A fitted model's guesses for possibly hypothetical materials (not calculations):

Tl(0001) on MgF2(110) (rutile structure)
functional: ML-r2SCAN+rVV10
remark: this method failed a lab check
interface separation energy: 0.36 J/m^2

NbSi₂(0001)–Cu(111) interface
functional: ML-r2SCAN+rVV10
remark: this method failed a lab check
interface separation energy: 3.49 J/m^2

MoSi₂(001)–V(110) interface
functional: ML-r2SCAN+rVV10
remark: this method failed a lab check
interface separation energy: 4.85 J/m^2

CoSi(110)–Ir(111) interface
functional: ML-r2SCAN+rVV10
remark: this method failed a lab check
interface separation energy: 4.12 J/m^2

N-terminated Ta₂N(1̄21̄1)–Pt₃Sn(111) interface
functional: ML-r2SCAN+rVV10
remark: this method failed a lab check
interface separation energy: 3.39 J/m^2

Al₂SiO₅(101)–Ni(111) interface
functional: ML-r2SCAN+rVV10
remark: this method failed a lab check
interface separation energy: 0.96 J/m^2

Pt₂Si(101)–Sn(100) interface
functional: ML-r2SCAN+rVV10
remark: this method failed a lab check
interface separation energy: 1.93 J/m^2

TiB(101)–Sb(0001) interface
functional: ML-r2SCAN+rVV10
remark: this method failed a lab check
interface separation energy: 1.59 J/m^2

TiO2-terminated BaTiO₃(001)–Tl(0001) interface
functional: ML-r2SCAN+rVV10
remark: this method failed a lab check
interface separation energy: 0.73 J/m^2

Al-terminated LiAlO₂(101)–Sr(111) interface
functional: ML-r2SCAN+rVV10
remark: this method failed a lab check
interface separation energy: 1.72 J/m^2

CuAu(101) on Ga2O3(11−20) (corundum structure)
functional: ML-r2SCAN+rVV10
remark: this method failed a lab check
interface separation energy: 1.05 J/m^2

Zr-terminated SrZrO₃(010)–Tl(0001) interface
functional: ML-r2SCAN+rVV10
remark: this method failed a lab check
interface separation energy: 0.61 J/m^2

Y₂Si₂O₇(110)–Ru(0001) interface
functional: ML-r2SCAN+rVV10
remark: this method failed a lab check
interface separation energy: 1.21 J/m^2

corundum-structured Ga₂O₃(0001)–CuAu(101) interface
functional: ML-r2SCAN+rVV10
remark: this method failed a lab check
interface separation energy: 1.16 J/m^2

Y₂Si₂O₇(111)–Tl(0001) interface
functional: ML-r2SCAN+rVV10
remark: this method failed a lab check
interface separation energy: 0.45 J/m^2

SrO(110)–Cd(0001) interface
functional: ML-r2SCAN+rVV10
remark: this method failed a lab check
interface separation energy: 1.15 J/m^2

Li(110) on LiTaO3(10−10) (lithium niobate structure)
functional: ML-r2SCAN+rVV10
remark: this method failed a lab check
interface separation energy: 1.36 J/m^2

KMgF₃(110)–Ag(001) interface
functional: ML-r2SCAN+rVV10
remark: this method failed a lab check
interface separation energy: 0.46 J/m^2

RuB₂(110)–Ti(0001) interface
functional: ML-r2SCAN+rVV10
remark: this method failed a lab check
interface separation energy: 5.48 J/m^2

B-terminated HfB₂(0001)–Mo(110) interface
functional: ML-r2SCAN+rVV10
remark: this method failed a lab check
interface separation energy: 6.12 J/m^2

Sn(100) on Ca-ended CaZrO3(010) (orthorhombic perovskite structure)
functional: ML-r2SCAN+rVV10
remark: this method failed a lab check
interface separation energy: 0.71 J/m^2

Ti-terminated TiB₂(0001)–Cd(0001) interface
functional: ML-r2SCAN+rVV10
remark: this method failed a lab check
interface separation energy: 3.02 J/m^2

MoN(101̄0)–Au(001) interface
functional: ML-r2SCAN+rVV10
remark: this method failed a lab check
interface separation energy: 1.83 J/m^2

W-terminated WC(0001)–TiAl(101) interface
functional: ML-r2SCAN+rVV10
remark: this method failed a lab check
interface separation energy: 4.58 J/m^2